# Properties predicted by machine learning for real and hypothetical materials (not calculations)

Calculations on a-SiO₂/a-HfO₂ (oxide layer: 50% Ce + 50% U, 3.6×10¹⁴ cations/cm²) with ML-DFT (r2SCAN) (remark: a learned potential made the glass; this method failed a lab check; the HfO2 is largely crystalline) yield a ΔVt of -0.389 V. With ML-DFT (r2SCAN), we obtain for an amorphous SiO₂/HfO₂ gate stack with 10.9×10¹⁴ cations/cm² in its ZrO_x dipole layer (remark: a learned potential made the glass; this method failed a lab check; the HfO2 is largely crystalline) a ΔVt of -0.091 V.